Estimates, from a fitted model

compound | ML-estimated volume per atom [Å^3]
LaSi2Ga2 21.2
Cd0.48Hg0.52S 25.0
Sc4Cu3P6O24 11.81
BaNdCu3FeO7 12.79
FeC6H6S2O2Cl2 13.79
lithium yttrium aluminum oxide (Li6YAl3O9) 10.25
Cs5V5NiCl6O13 21.3
TeAs7O2 22.8